Properties predicted by machine learning (not first-principles results)

With ML-DFT-r2SCAN, we obtain for tetragonal Gd$_2$SbPd$_3$S$_7$ (P4/mmm, No. 123) a resistivity at 300 K of 79 μΩ cm.

Calculations on tetragonal Ir$_2$Zn$_3$ (I4/mmm, No. 139) with ML-DFT-r2SCAN yield a resistivity at 300 K of 11 μΩ cm.

Calculations on monoclinic Ti$_4$CAu$_3$ (P2/c, No. 13) with ML-DFT-PBEsol yield a resistivity at 300 K of 73 μΩ cm.

With ML-DFT-PBEsol, we obtain for orthorhombic HgNi$_5$ (Cmmm, No. 65) a resistivity at 300 K of 6 μΩ cm.

Calculations on Ba2AgAl2 (C2/c) with ML-DFT-r2SCAN yield a resistivity at 300 K of 115 μΩ cm.

Calculations on orthorhombic V$_4$Mn$_3$Fe (Pmmm, No. 47) with ML-DFT-r2SCAN yield a resistivity at 300 K of 14 μΩ cm.

Calculations on orthorhombic CaSn$_6$ (Cmcm, No. 63) with ML-DFT-r2SCAN yield a resistivity at 300 K of 36 μΩ cm.

Calculations on hexagonal ZrAuZn$_4$ (P6/mmm, No. 191) with ML-DFT-r2SCAN yield a resistivity at 300 K of 24 μΩ cm.